film of tetragonal Nb5Se4(110) on hexagonal InN(0001)A; ML-r2SCAN+rVV10 with HSE06 band edges (remark: this method failed a lab check); electron barrier -0.65 eV
film of hexagonal AuSn(10-10) on tetragonal ZnCN2(110); ML-r2SCAN+rVV10 with HSE06 band edges (remark: this method failed a lab check); electron barrier 2.73 eV
film of cubic Co2MnSi(111) on cubic CaO(100); ML-r2SCAN+rVV10 with HSE06 band edges (remark: this method failed a lab check); electron barrier 1.62 eV
film of orthorhombic YGe3(010) on hexagonal GaS(0001); ML-r2SCAN+rVV10 with HSE06 band edges (remark: this method failed a lab check); electron barrier 0.48 eV